At the ML-r²SCAN+rVV10 level, the MnS (100) (Fm$\bar{3}$m)/PdCoO$_2$ (01$\bar{1}$2) (R$\bar{3}$m) interface (remark: this method failed a lab check) shows an interfacial work of separation of 1.4 J m-2. At the ML-r²SCAN+rVV10 level, the YPt$_3$ (111) (Pm$\bar{3}$m)/RbTmO$_2$ (10$\bar{1}$4) (R$\bar{3}$m) interface, lattice match 2 (remark: this method failed a lab check) shows an interfacial work of separation of 1.2 J m-2. At the ML-r²SCAN+rVV10 level, the K$_3$Bi (0001) (P6$_3$/mmc)/Zr$_3$O (0001) (R$\bar{3}$c) interface (remark: this method failed a lab check) shows an interfacial work of separation of 1.1 J m-2. At the ML-r²SCAN+rVV10 level, the ZrRh$_3$ (100) (Pm$\bar{3}$m)/NbFeSb (110) (F$\bar{4}$3m) interface (remark: this method failed a lab check) shows an interfacial work of separation of 4.4 J m-2. According to ML-r²SCAN+rVV10, the Sn (101) (I4$_1$/amd)/CuAlS$_2$ (101) (I$\bar{4}$2d) interface (remark: this method failed a lab check) has an interfacial work of separation of 0.7 J m-2. At the ML-r²SCAN+rVV10 level, the InP (110) (F$\bar{4}$3m)/ZnSe (110) (F$\bar{4}$3m) interface (remark: this method failed a lab check) shows an interfacial work of separation of 1.4 J m-2. At the ML-r²SCAN+rVV10 level, P4/mmm NbRu(101) on Pnma Ca2Sn(001) (remark: this method failed a lab check) shows an interfacial work of separation of 2.1 J m-2. According to ML-r²SCAN+rVV10, the Ge (110) (Fd$\bar{3}$m)/Cr (110) (Im$\bar{3}$m) interface (remark: this method failed a lab check) has an interfacial work of separation of 3.5 J m-2. According to ML-r²SCAN+rVV10, P-3m1 CaI2(0001) on Fm-3m LaSe(100) (remark: this method failed a lab check) has an interfacial work of separation of 0.4 J m-2. According to ML-r²SCAN+rVV10, the SrMg$_2$Bi$_2$ (0001) (P$\bar{3}$m1)/ZrH$_2$ (101) (I4/mmm) interface (remark: this method failed a lab check) has an interfacial work of separation of 1.1 J m-2. At the ML-r²SCAN+rVV10 level, the NbN (100) (Fm$\bar{3}$m)/HgCdO$_2$ (100) (C2/m) interface (remark: this method failed a lab check) shows an interfacial work of separation of 2.3 J m-2. At the ML-r²SCAN+rVV10 level, the HoRh (110) (Pm$\bar{3}$m)/HfC (100) (Fm$\bar{3}$m) interface (remark: this method failed a lab check) shows an interfacial work of separation of 2.6 J m-2.